Estimated by a model fitted to DFT

With surrogate DFT-HSE06, we obtain for As on N's site next to As on N's site in wurtzite AlN (P63mc) a binding energy of the complex for neutral defects (energy released on pairing) of 0.03 eV.

Calculations on C on Zr's site next to Sn on Zr's site in monoclinic ZrO2 (P21/c) with surrogate DFT-HSE06 yield a binding energy of the complex for C_Zr^{2-} + Sn_Zr^{2-} ⇌ (C_Zr–Sn_Zr)^{4-} (energy released on pairing) of 0.4 eV.

With ML-estimated DFT-HSE06, we obtain for substitutional C on the O site complexed with substitutional Hf on the Sr site in tetragonal strontium titanate a binding energy of the complex for C_O^{4+} + Hf_Sr^{2+} ⇌ (C_O–Hf_Sr)^{6+} (energy released on pairing) of 0.46 eV.

Calculations on In on Al's site next to Ni on La's site in rhombohedral LaAlO3 (R-3c) with ML-predicted DFT-HSE06 yield a binding energy of the complex for EF at midgap (energy released on pairing) of 0.26 eV.

With estimated DFT-HSE06, we obtain for substitutional Al on the Cu site complexed with a Cl interstitial in cuprite cuprous oxide a binding energy of the complex for EF at the CBM (energy released on pairing) of 0.49 eV.

With ML-estimated DFT-HSE06, we obtain for substitutional As on the Ge site complexed with substitutional Ga on the Ge site in tetragonal germanium dioxide a binding energy of the complex for EF at the VBM (energy released on pairing) of 0.23 eV.

With ML-estimated DFT-HSE06, we obtain for F on O's site next to Li on Si's site in α-quartz SiO2 (P3221) a binding energy of the complex for F_O^{+} + Li_Si^{2-} ⇌ (F_O–Li_Si)^{-} (energy released on pairing) of 4.38 eV.

Calculations on a substitutional Ba dopant complexed with a substitutional N dopant in diamond (carbon) with ML-predicted DFT-HSE06 yield a binding energy of the complex for EF at the CBM (energy released on pairing) of 2.65 eV.

With surrogate DFT-HSE06, we obtain for substitutional Zr on the Zn site complexed with a Zn monovacancy in zinc selenide a binding energy of the complex for Zr_Zn^{2+} + V_Zn^{-} ⇌ (Zr_Zn–V_Zn)^{+} (energy released on pairing) of 1.06 eV.

Calculations on substitutional Al on the Zn site complexed with substitutional P on the Zn site in monoclinic IGZO (P2/m, #10) (atomically ordered alloy) with estimated DFT-HSE06 yield a binding energy of the complex for Al_Zn^{+} + P_Zn^{+} ⇌ (Al_Zn–P_Zn)^{2+} (energy released on pairing) of -0.23 eV.

Calculations on substitutional Lu on the Ga site complexed with substitutional Ti on the Ga site in beta-gallium oxide with ML-estimated DFT-HSE06 yield a binding energy of the complex for Lu_Ga^{0} + Ti_Ga^{+} ⇌ (Lu_Ga–Ti_Ga)^{+} (energy released on pairing) of 0.11 eV.

With ML-estimated DFT-HSE06, we obtain for substitutional P on the O site complexed with a H interstitial in baddeleyite-type hafnium oxide a binding energy of the complex for P_O^{5+} + H_i^{+} ⇌ (P_O–H_i)^{6+} (energy released on pairing) of -0.64 eV.

With surrogate DFT-HSE06, we obtain for substitutional La on the B site complexed with a N monovacancy in c-boron nitride a binding energy of the complex for La_B^{+} + V_N^{2+} ⇌ (La_B–V_N)^{3+} (energy released on pairing) of 3.59 eV.

Calculations on a N antisite on the Ga site complexed with a F interstitial in gallium nitride with ML-estimated DFT-HSE06 yield a binding energy of the complex for N_Ga^{0} + F_i^{-} ⇌ (N_Ga–F_i)^{-} (energy released on pairing) of 1.13 eV.

Calculations on a vacancy of Hf next to a vacancy of Hf in HfZrO4 (Pc) (an ordered alloy) with surrogate DFT-HSE06 yield a binding energy of the complex for neutral defects (energy released on pairing) of 1.47 eV.

Calculations on Hf on Sn's site next to Nb on Sn's site in rutile SnO2 (P42/mnm) with surrogate DFT-HSE06 yield a binding energy of the complex for Hf_Sn^{0} + Nb_Sn^{+} ⇌ (Hf_Sn–Nb_Sn)^{+} (energy released on pairing) of 0.16 eV.